Estimates, from a fitted model

For each compound: ML-estimated fundamental band gap [eV]; ML-estimated atomic volume [Å³/atom]
Cu2Zn0.8Cd0.2SnS4, 1.47 20.3
Si0.94Ge0.06O2, 8.08 12.84
Rb0.98Cs0.02YTe2O6, 3.63 18.13
NiSb1.88P0.12O6, 2.87 11.00
TlLaSe2, 1.88 31.3
I4_1/amd Yb0.8Tm0.2VO4, 3.71 12.92
Ca0.8Cd1.2P3Cl, 1.82 22.2
N3SeS4Br5, 2.38 25.5
La0.6Nd0.4PO4, 7.77 12.65
Ge0.91Sn0.09, 0.49 23.5
LaSiClO3, 7.06 15.35
Fddd Mg2CO4, 7.47 9.72
MgHf0.1Ti0.9O3, 3.93 10.25
Ti4Mg8P4SeS25, 1.81 21.6
NdBrSO3, 4.83 17.81
ZnHg0.05Cd0.95Te2, 1.68 30.6
BaPd3O4, 0.41 13.59
BiSCl0.05I0.95, 1.59 29.9
Fm-3m Bi0.2Y0.8O0.7H1.6, 2.01 11.85
CuAl0.23Ga0.77Te2, 1.43 27.0
Al0.73As1.27O3, 4.26 14.30
Mn0.95Co0.05Br2, 4.66 27.3
Al0.27B0.73N, 6.04 7.65
Cu3As0.31Sb0.69S4, 1.01 19.30
CaCd1.96Si0.04Sb2, 0.55 28.4
Rb3.97As0.03Ag9Sb4S12, 2.04 25.4
Sr3La3Gd7Al2O21, 5.68 14.10
In0.85Al0.15Se, 1.50 27.8
KSBr2H10N2, 4.72 13.07
CeCsO2, 3.04 21.0
Cu2Sc2Ca3S2O5, 3.20 14.32
Zn4K10Si4S17, 3.86 25.3